# Machine-learning estimates for real and hypothetical materials (not simulated directly)

With ML-HSE06, we obtain for a (10-11) slab of Ba2BiNbO6 [No. 148] (from the bulk band edges) a valence band maximum below the vacuum level of 3.57 eV.

Calculations on a (111) slab of Ca2BN2F [No. 62] (from the bulk band edges) with ML-r²SCAN yield a valence band maximum below the vacuum level of 4.06 eV.

With ML-HSE06, we obtain for a (102) slab of Cu2MgSiTe4 [No. 121] (from the bulk band edges) a valence band maximum below the vacuum level of 5.52 eV.

With ML-HSE06, we obtain for a (10-1) slab of Ga7As3O18 [No. 14] (from the bulk band edges) a valence band maximum below the vacuum level of 9.15 eV.

With ML-r²SCAN, we obtain for a (11-1) slab of Tb3NbO7 [No. 2] (from the bulk band edges) (remark: 4f levels left out) a valence band maximum below the vacuum level of 6.57 eV.

With ML-r²SCAN, we obtain for a (100) slab of K6Be8S11 [No. 2] (from the bulk band edges) a valence band maximum below the vacuum level of 4.48 eV.

Calculations on a (110) slab of Sr2GeTe4 [No. 40] (from the bulk band edges) with ML-HSE06 yield a valence band maximum below the vacuum level of 5.93 eV.

With ML-HSE06, we obtain for a (010) slab of Pd2PtP4S2 [No. 14] (from the bulk band edges) a valence band maximum below the vacuum level of 6.14 eV.

Calculations on a (100) slab of In3AsSe2O [No. 31] (from the bulk band edges) with ML-r²SCAN+rVV10 yield a valence band maximum below the vacuum level of 5.70 eV.

With ML-HSE06, we obtain for a (02-21) slab of BiInO3 [No. 161] (from the bulk band edges) a valence band maximum below the vacuum level of 6.79 eV.

Calculations on a (001) slab of B2GeO5 [No. 12] (from the bulk band edges) with ML-r²SCAN yield a valence band maximum below the vacuum level of 8.45 eV.

Calculations on a (10-10) slab of Pb5Ta3O12F [No. 176] (from the bulk band edges) with ML-r²SCAN yield a valence band maximum below the vacuum level of 6.07 eV.